Estimates, from a fitted model

For each compound: ML-estimated band gap [electronvolts]; ML-estimated electronic dielectric constant
LaFe0.06Co0.94O3 is 0.49 6.5
Sr2CdO3 is 3.4 4.01
Cd0.91Ni0.09S is 2.2 5.7
LiEuBiS3 is 1.1 8.1
Eu0.04VRh0.96O5 is 1.0 7.0
Ga1.99Ag0.01Se2.99 is 2.2 6.7
In4Cu1.95Ag0.05Te7 is 0.9 9.3
Sr0.9Cu0.1O is 2.8 3.65
Na2SnSe3 is 2.3 5.1
Al0.13Ga0.87N is 3.6 4.93
ordered Sb0.5As1.5Be is 0.9 11.8
Na2AgSbS3 is 2.1 5.7
Ba2GeTe5 is 0.8 8.0
orthorhombic TlBr2S6 (Immm) is 2.2 5.5
Li0.17Ni0.83O is 3.8 4.81
Li2Si2MgGeO8 is 6.7 2.57
NaPr(WO4)2 is 4.2 4.02
TlCr4.5Ga0.5Se8 is 0.79 10.4
K1.6Rb0.4CdBr4 is 4.1 2.87
Rb0.5Tl1.5TeCl6 is 2.7 4.04
Mo0.26W0.74S1.6Se0.4 is 2.0 11.7
CuGa0.23In0.77Se2 is 1.1 8.1
hexagonal Fe2As3BO12 (P63/m) is 3.1 3.51
CdBiSbTe4 is 0.34 27.5
orthorhombic CaCoSeO (Cmcm) is 1.7 5.2
Zn0.6Hg0.4Se is 1.0 7.9
SrAsSe3 is 1.7 7.0
InFeO2 is 1.4 5.7
EuSc2S4 is 1.7 6.8
Mg2.43C0.57N2 is 3.3 3.72
Ba2La2MnBr4O16 is 3.0 3.61
Ho2.85Y0.15Mg0.5SiS7 is 2.7 6.1